Estimates, from a fitted model

Columns: ML-estimated band gap [eV]; ML-estimated volume per atom [Å³]
Ag5Te1.75O0.25Cl | 0.99 22.4
Ba3B2SO9 | 5.56 14.61
Sr₀.₉₉Lu₀.₀₁SnO₃ | 4.32 13.09
K₂Ga₃AgSe₆ | 1.94 27.3
SrLaCu₀.₀₂Ag₀.₉₈Te₃ | 1.62 32.0
Al0.24CuGa0.76S2 (I-42d) | 2.64 18.67
hexagonal Ce₃Fe₀.₀₉₂Ru₀.₀₀₈Ga₁.₆S₇ (No. 173) | 2.09 23.3
CuGa₀.₁₆In₀.₈₄Te₂ | 1.04 29.1